Surrogate-model predictions

ML-estimated r2SCAN+rVV10 predicts that P213 PdGa(111) on P-3m1 Nd2O2S(0001) (remark: this method failed a lab check: work of separation) has a work of separation (WoS) of 1.34 J/m^2.